Estimates, from a fitted model

Columns: ML-estimated fundamental gap [electronvolts]; ML-estimated Debye temperature [K]; ML-estimated heat conductivity [W/(m K)]
Ag3 Cd2 In3 S7 Se1 = 1.82 200 0.79
La2EuCd3Hg9Te16 = 0.95 140 0.430
Br3 S2 Sb1 Sn2 = 1.92 160 0.68
Ge2 Te1 = 0.56 220 3.89
Li1.2K2.8O3 (I41/amd) = 2.90 330 2.08
NdIn2.9Hg0.1S6 = 1.20 260 0.98
Ag2 S2 Sr1 (I41/amd, No. 141) = 2.24 230 1.04
Fe1.9Pt0.1Se3 = 0.48 230 2.51